Estimates for ideal, clean interfaces

Calculations on a tetragonal BaTiO$_3$(110)/perovskite CaSnO$_3$(010) junction with ML-estimated r²SCAN+rVV10 yield a work of separation of 1.5 J/m².
With ML-estimated r²SCAN+rVV10, we obtain for an anti-ThCr2Si2-type La$_2$BiO$_2$(103)/B2 PrMg(110) junction a work of separation of 1.43 J/m².
Calculations on a cubic NiAl(110)/tetragonal Ta$_2$Se(001) junction with ML-estimated r²SCAN+rVV10 yield a work of separation of 0.59 J/m².
With ML-estimated r²SCAN+rVV10, we obtain for a hexagonal NbSe$_2$(0001)/cubic CuI(110) junction (remark: this method failed a lab check: work of separation) a work of separation of 0.41 J/m².
With ML-estimated r²SCAN+rVV10, we obtain for a cubic CoSi$_2$(111)/L12 ScRh$_3$(111) junction a work of separation of 4.3 J/m².
Calculations on Fm-3m HfB12(111) on Fd-3m YIr2(111) with ML-estimated r²SCAN+rVV10 yield a work of separation of 5.61 J/m².
With ML-estimated r²SCAN+rVV10, we obtain for P4/mmm CoPt(101) on I4/mmm Sr2ZnN2(001) (remark: this method failed a lab check: work of separation) a work of separation of 1.25 J/m².
Calculations on Fm-3m Pd(111) on Pm-3m ThTe(110) with ML-estimated r²SCAN+rVV10 yield a work of separation of 3.71 J/m².
Calculations on F-43m SiC(100) on I4/mcm KN3(001) with ML-estimated r²SCAN+rVV10 yield a work of separation of 2.94 J/m².
Calculations on a tetragonal ZrSiS(001)/tetragonal W$_2$B(101) junction with ML-estimated r²SCAN+rVV10 yield a work of separation of 2.41 J/m².
Calculations on a monoclinic Ir$_4$Si$_5$(100)/rhombohedral BaTiO$_3$(11$\bar{2}$0) junction with ML-estimated r²SCAN+rVV10 (remark: this method failed a lab check: work of separation) yield a work of separation of 0.99 J/m².
With ML-estimated r²SCAN+rVV10, we obtain for a cubic ZrIr$_3$(100)/tetragonal PrOCl(001) junction (remark: this method failed a lab check: work of separation) a work of separation of 1.2 J/m².
With ML-estimated r²SCAN+rVV10, we obtain for a hexagonal Hf$_5$Ge$_3$(10$\bar{1}$0)/cubic LaSn$_3$(110) junction a work of separation of 2.55 J/m².
With ML-estimated r²SCAN+rVV10, we obtain for P-3m1 Ta2C(10-10) on Cmc21 Ag2GeS3(100) (remark: this method failed a lab check: work of separation) a work of separation of 2.86 J/m².
Calculations on a tetragonal TiAl$_3$(112)/orthorhombic Ru$_4$Si$_3$(001) junction with ML-estimated r²SCAN+rVV10 yield a work of separation of 3.89 J/m².
With ML-estimated r²SCAN+rVV10, we obtain for a tetragonal FePt(101)/hexagonal Hf$_2$S(0001) junction a work of separation of 4.38 J/m².
With ML-estimated r²SCAN+rVV10, we obtain for an anti-ThCr2Si2-type Gd$_2$BiO$_2$(001)/tetragonal MgSiAs$_2$(101) junction (remark: this method failed a lab check: work of separation) a work of separation of 1.74 J/m².
With ML-estimated r²SCAN+rVV10, we obtain for a hexagonal Be(0001)/cubic Si(111) junction (remark: this method failed a lab check: work of separation) a work of separation of 2.44 J/m².
Calculations on a tetragonal Ti$_4$O$_5$(101)/cubic CaO(100) junction with ML-estimated r²SCAN+rVV10 (remark: this method failed a lab check: work of separation) yield a work of separation of 1.23 J/m².
With ML-estimated r²SCAN+rVV10, we obtain for a MAX-phase Ti$_2$GaN(0001)/rhombohedral Bi(0001) junction a work of separation of 1.75 J/m².
Calculations on a CsCl-type TbZn(111)/tetragonal Ni$_3$P(101) junction with ML-estimated r²SCAN+rVV10 yield a work of separation of 3.47 J/m².
Calculations on P63/mcm Y5Si3(0001) on Fm-3m Au(110) with ML-estimated r²SCAN+rVV10 yield a work of separation of 3.77 J/m².
Calculations on a cubic TaIr$_3$(100)/hexagonal Mo$_2$GaC(0001) junction with ML-estimated r²SCAN+rVV10 yield a work of separation of 6.43 J/m².
With ML-estimated r²SCAN+rVV10, we obtain for a tetragonal V$_3$B$_2$(201)/tetragonal Ta$_2$Se(001) junction a work of separation of 1.28 J/m².